# Learned estimates of DFT results for possibly hypothetical materials (not first-principles results)

[ML-DFT-r2SCAN] La2Au4PdSi3 (#115): elastic constant C33 = 163 GPa
[ML-r²SCAN+U] AgCa14FeO16 (Pmmm): elastic constant C33 = 212 GPa
[ML-DFT-r2SCAN] Y2PtP (Amm2): elastic constant C33 = 183 GPa
[ML-DFT-r2SCAN] In2Ga (#194): elastic constant C33 = 58 GPa
[ML-DFT-r2SCAN] Ca6CeCu8Sn4Pt4 (I-4m2): elastic constant C33 = 122 GPa
[ML-DFT-r2SCAN] Mn3In4CoW8C4 (#5): elastic constant C33 = 304 GPa
[ML-DFT-r2SCAN] Pt2Ag2Be (#194): elastic constant C33 = 239 GPa
[ML-DFT-r2SCAN] MgCo2O4 (Pnma): elastic constant C33 = 431 GPa
[ML-DFT-r2SCAN] Sc2Hf3TiN6 (#12): elastic constant C33 = 473 GPa
[ML-DFT-r2SCAN] NiMoN2 (#38): elastic constant C33 = 505 GPa
[ML-DFT-r2SCAN] Hf2TiRuAu2Al3 (#38): elastic constant C33 = 244 GPa
[ML-DFT-r2SCAN] Sr3Ca3Sc4Al4O18 (P-1): elastic constant C33 = 245 GPa
[ML-r²SCAN+rVV10] La6AsSe2S3 (#12): elastic constant C33 = 118 GPa
[ML-DFT-r2SCAN] Zr4NbPb3 (#129): elastic constant C33 = 148 GPa
[ML-DFT-r2SCAN] Zn2In6Co2Pt4Rh (#164): elastic constant C33 = 198 GPa
[ML-r²SCAN+U] Na3CuF6 (R-3): elastic constant C33 = 76 GPa